| compound | space group | case | functional | ionization potential [eV] |
|---|---|---|---|---|
| Bi2AgO3F (21-1) | P21/m, #11 | - | ML-r²SCAN+rVV10 | 5.03 |
| strontium manganite (10-11) | P63/mmc, #194 | - | ML-r2SCAN | 4.42 |
| NbK3O4 (011) | Pnma, #62 | - | ML-r²SCAN+U | 4.59 |
| MgSc4Al6O16 | C2/m | (201) surface | ML-r2SCAN | 6.94 |
| BiCaTlCl6 (001) | P21, #4 | - | ML-r2SCAN | 7.40 |
| Ba2GeSe2S2 (11-1) | P21/m, #11 | - | ML-r²SCAN+rVV10 | 4.74 |
| ScYSrO4 (001) | Pnma, #62 | - | ML-r2SCAN | 5.55 |
| Mg27PoS26 | R3m | (11-20) surface | ML-r2SCAN | 5.31 |
| CdZnSeTe (11-20) | R3m, #160 | - | ML-r2SCAN | 5.65 |
| Ga2Hg2TeS4 (011) | P21/c, #14 | - | ML-r²SCAN+rVV10 | 5.85 |
| BaNb2Xe5F22 | Fmmm | (010) surface | ML-r²SCAN+rVV10 | 8.45 |
| Ag3Y3S2O4 (10-10) | P31m, #157 | - | ML-r²SCAN+rVV10 | 5.28 |
| W2MoZnUMgO12 (100) | P21, #4 | - | ML-r2SCAN | 4.84 |
| Fe2Se3 | Imm2 | (100) surface | ML-r2SCAN | 5.77 |
| La3YH4S8 | P1 | (100) surface | ML-r²SCAN+rVV10 | 5.65 |
| V2PbSrLi2O8 (010) | Pc, #7 | - | ML-r²SCAN+U | 6.66 |
| VCdYCaO6 (001) | P21, #4 | - | ML-r2SCAN | 5.54 |
| HgBiCsTe3 (010) | Cmcm, #63 | - | ML-r²SCAN+rVV10 | 3.18 |
| SnTlYbF6 | P21/c | (100) surface | ML-r2SCAN | 5.90 |
| WHg3O4 (010) | C2/c, #15 | - | ML-r²SCAN+U | 6.31 |
| WMoBiLiO8 (102) | I-4, #82 | - | ML-r2SCAN | 7.51 |
| Na3PtRh3O8 | R-3m | (10-14) surface | ML-r2SCAN | 4.02 |
| N4O6 | I-43m | (310) surface | ML-r²SCAN+rVV10 | 7.71 |
| Bi4O7Se (010) | P21/c, #14 | - | ML-r²SCAN+rVV10 | 5.39 |